# Values estimated by a neural network for real and hypothetical materials (not calculations)

ML-DFT (r2SCAN) gives Lu2MgGePtO8 (space group P21/c) an electron band mass of 2.9 mₑ.
ML-r2SCAN+rVV10 gives the (111) Fr₆Sr₂ScBeSb₅ surface (space group P1̄, No. 2) (from the bulk band edges) an IP of 2.55 eV.
ML-DFT (r2SCAN) gives SiSn14Pd13 (space group C2/m) a r2SCAN plasma frequency of 4.36 eV.
ML-r2SCAN+rVV10 with HSE06 band edges predicts that a cubic Mo(100)/orthorhombic CoAsS(010) stack (remark: this method failed a lab check) has a Schottky barrier height for electrons of 0.76 eV.
ML-r2SCAN+rVV10 with HSE06 band edges predicts that the point defect O(F) in ZrZnF₆ (space group P2/c, No. 13) (at the chemical potential limit most favorable to the defect) (remark: further charges may be stable) has a defect formation energy E^f for a mid-gap Fermi level of 1.39 eV.
ML-DFT (r2SCAN) predicts that Ti₂Mn₂ZnCuIr₂ (space group P3̄m1, No. 164) has a B0 of 167 GPa.
ML-DFT (r2SCAN) predicts that the point defect V(Th)× in Th₂Pt₇ (space group P2₁3, No. 198) (Th-rich conditions) has a formation energy E_f of 5.50 eV.
ML-hybrid DFT (HSE06) gives Hg₃TeS₂ (space group Cc, No. 9) an estimated energy gap of 0.12 eV.
ML-r2SCAN+rVV10 gives 1L antimonene supported on Pb(110) an unrelaxed work of separation W_sep of 0.45 J m-2.
ML-DFT (r2SCAN) gives the (111̄) Bi₂CuSe₄ surface (space group P2₁/c, No. 14) an IP of 4.98 eV.
ML-HSE06 on a learned potential's paths gives La migration by the vacancy mechanism in La2CrO6 (space group P21/c) (charge: 3, path: the easiest) a migration barrier of 1.46 eV.
ML-evGW0 gives ordered Cs₀.₅Rb₀.₅In₂SbTe₂ (space group P3̄, No. 147) an estimated energy gap of 1.21 eV.
ML-r2SCAN+rVV10 gives KAl₂PSe₂ (space group P4̄m2, No. 115) an estimated energy gap of 2.10 eV.
ML-DFT (r2SCAN) gives a Rh₂P/diamond(111) stack an interfacial energy of 3.74 J m-2.
ML-r2SCAN+rVV10 with HSE06 band edges predicts that the point defect Ag(Bi) in AgBiTeS (space group Cc, No. 9) (at the chemical potential limit most favorable to the defect) (remark: further charges may be stable) has a defect formation energy E^f for a mid-gap Fermi level of 0.56 eV.
an ML model of the study of adsorption in HSE06+D4 (starting from r2SCAN's structures) predicts that the (001) surface of YTiRh2 (space group P4/mmm) has a HSE06-D4 Ead of H of -0.80 eV.
ML-DFT (r2SCAN) gives the (101̄2) Ac₄Ir₃Te surface (space group P6₃/mmc, No. 194) a surface energy per unit area of 0.84 J m-2.
an ML model of a learned potential gives Si₀.₈Y₀.₁₁Mg₀.₀₉O₁.₈₅₅ glass a density of 2.54 g/cm^3.
ML-DFT (r2SCAN) gives Hf5Co21Si3 (space group R3m) a B0 of 190 GPa.
ML-r2SCAN+rVV10 gives CuCeO3 (space group I-4) an electron band mass of 8.2 mₑ.
ML-r2SCAN with hybrid band edges predicts that an InP channel with a Hf₀.₉P₀.₁O₂.₀₅ dielectric (remark: a learned potential made the glass; this method failed a lab check) has a ΔEc (Hf₀.₉P₀.₁O₂.₀₅ minus InP) of 2.88 eV.
ML-DFT (r2SCAN) predicts that TbCu₂Tl (space group Fm3̄m, No. 225) has a formation enthalpy of -0.22 eV per atom.
ML-r2SCAN+U predicts that Fe₁₁O₁₆ (space group P2/m, No. 10) has a B0 of 176 GPa.
ML-DFT (PBEsol) gives the (0001) Zr₃V₂N₄ surface (space group P6₃/mmc, No. 194) a work function of 4.16 eV.
ML-DFT (r2SCAN) predicts that LaMg₅P₄ (space group P3̄m1, No. 164) has a G-modulus of 34.8 GPa.
ML-r2SCAN+rVV10 with HSE06 band edges gives 1L WSSe (S side down) supported on NbSe₂ (remark: this method failed a lab check) a Schottky barrier height for electrons of 1.48 eV.
ML-r2SCAN+rVV10 with HSE06 band edges predicts that a cubic YH₂(110)/rhombohedral Sr₂NI(0001) stack (remark: this method failed a lab check) has a Schottky barrier height for electrons of 0.22 eV.
ML-r2SCAN+U predicts that Ba2CoFe2O7 (space group P1) has a hole effective mass of 5.7 mₑ.
ML-r2SCAN+rVV10 with HSE06 band edges predicts that the cubic LiZnP(110)/cubic La₂O₃(110) interface has a VBM of LiZnP relative to La₂O₃ of 2.98 eV.
ML-DFT (r2SCAN) gives the (100) RbSrTbWO₆ surface (space group F4̄3m, No. 216) (remark: 4f levels left out) an IP of 4.40 eV.
ML-DFT (r2SCAN) gives Pb2Y4N3 (space group R-3m) a formation enthalpy of -1.42 eV per atom.
ML-r2SCAN with HSE06's shift gives La₀.₅₁Si₀.₄₂Zr₀.₀₇O₁.₇₄₅ glass (remark: a learned potential made the glass; this method failed a lab check) an estimated Eg (Tauc) of 5.92 eV.